Estimates, from a fitted model

# ML-estimated electron affinity [eV]; ML-estimated Debye temperature [K]; ML-estimated enthalpy of formation [eV atom⁻¹]; ML-estimated band gap [eV]; ML-estimated atomic volume Ω [Å³/atom]
NiCdC4(SN)4 is 3.51, 210, 0.14, 3.13, 19.21
Te3.84As0.16 is 4.65, 150, 0.01, 0.38, 33.4
SiC3Br7 is 2.76, 120, -0.24, 4.10, 29.6
CeTe3Cl13 is 4.41, 150, -1.15, 2.78, 30.7
Sb2Zn3Te6 is 4.20, 170, -0.33, 0.82, 30.1
Cl3CsPd is 4.01, 140, -1.38, 2.19, 29.2
CdCH6BrF3 is 2.41, 200, -1.04, 5.04, 12.18
intermetallic CsNi is 1.88, 100, 0.13, 1.52, 40.2
In3AsSe3 is 4.65, 190, -0.57, 1.25, 28.4
Sr3Ir4Se3S6 is 3.87, 220, -1.09, 1.08, 21.1
LaCu2SbH4S3O is 2.91, 270, -0.85, 1.76, 15.86
CsCa0.98Tm0.02Br1.42I1.58 is 1.31, 130, -2.09, 5.51, 41.0
CaTa2N4 is 2.83, 490, -1.33, 1.52, 11.69
rubidium calcium nickel fluoride RbCa3Ni6F19 is 2.98, 430, -2.93, 5.62, 12.85
NaCeGeSe4 is 3.95, 190, -1.28, 2.02, 27.3
PtC2N4H8Cl2 is 3.35, 230, -0.22, 3.33, 11.32